{"compound": "triclinic H12N2O11S2Se10U", "space_group": "P-1, #2", "method": "ML-r2SCAN+rVV10 shifted to the HSE06 gap", "estimated onset energy in excess of the band gap E_g [eV]": 0.112}
{"compound": "monoclinic BaMnO7P2", "space_group": "P2_1/c, #14", "method": "ML-r2SCAN+U shifted to the HSE06 gap", "estimated onset energy in excess of the band gap E_g [eV]": 0.838}
{"compound": "NaV5Cl12", "space_group": "P1", "method": "ML-r2SCAN+U+rVV10 shifted to the HSE06 gap", "estimated onset energy in excess of the band gap E_g [eV]": 0.000}
{"compound": "monoclinic B2GeO4", "space_group": "C2/c, #15", "method": "ML-r2SCAN+U shifted to the HSE06 gap", "estimated onset energy in excess of the band gap E_g [eV]": 0.281}
{"compound": "hexagonal AsLi2PS2", "space_group": "P-6m2, #187", "method": "ML-r2SCAN+rVV10 shifted to the HSE06 gap", "estimated onset energy in excess of the band gap E_g [eV]": 0.520}
{"compound": "triclinic La7MoO45Te7Y7", "space_group": "P-1, #2", "method": "ML-r2SCAN shifted to the HSE06 gap", "estimated onset energy in excess of the band gap E_g [eV]": 0.249}
{"compound": "monoclinic Cs4Mg2O5Rb2", "space_group": "C2/m, #12", "method": "ML-r2SCAN shifted to the HSE06 gap", "estimated onset energy in excess of the band gap E_g [eV]": 0.326}
{"compound": "orthorhombic Cs2Cu2S4Ti", "space_group": "C222, #21", "method": "ML-r2SCAN+rVV10 shifted to the HSE06 gap", "estimated onset energy in excess of the band gap E_g [eV]": 0.413}
{"compound": "Sr6HoSc(BS3)6", "space_group": "R-3", "method": "ML-r2SCAN shifted to the HSE06 gap", "remark": "4f levels left out", "estimated onset energy in excess of the band gap E_g [eV]": 0.065}
{"compound": "orthorhombic As2Cs3Ge2RbSe5", "space_group": "Pnma, #62", "method": "ML-r2SCAN+rVV10 shifted to the HSE06 gap", "estimated onset energy in excess of the band gap E_g [eV]": 0.113}
{"compound": "C18H15Cl3PBi", "space_group": "P-1", "method": "ML-r2SCAN+rVV10 shifted to the HSE06 gap", "estimated onset energy in excess of the band gap E_g [eV]": 0.077}
{"compound": "Ca3NpI8", "space_group": "R-3m", "method": "ML-r2SCAN+rVV10 shifted to the HSE06 gap", "estimated onset energy in excess of the band gap E_g [eV]": 0.143}
{"compound": "trigonal InKO6Pd", "space_group": "P312, #149", "method": "ML-r2SCAN shifted to the HSE06 gap", "estimated onset energy in excess of the band gap E_g [eV]": 0.050}
{"compound": "rhombohedral Al2B4LaO18ScSr6", "space_group": "R-3, #148", "method": "ML-r2SCAN shifted to the HSE06 gap", "estimated onset energy in excess of the band gap E_g [eV]": 0.068}
{"compound": "tetragonal Al3Bi3Ca3O14Zr", "space_group": "P-42m, #111", "method": "ML-r2SCAN shifted to the HSE06 gap", "estimated onset energy in excess of the band gap E_g [eV]": 0.587}
{"compound": "triclinic O18SbTi4V3", "space_group": "P1, #1", "method": "ML-r2SCAN shifted to the HSE06 gap", "estimated onset energy in excess of the band gap E_g [eV]": 0.263}